# ML estimates for possibly hypothetical materials (not simulated directly)

ZnC4N2S4O8F12 in P21/c; ML-r2SCAN+rVV10 shifted to the HSE06 gap; threshold energy for direct absorption of 10 per micrometer: 8.5 eV
PSbTiZr in P-6m2; ML-r²SCAN; Pugh's ratio B/G: 1.6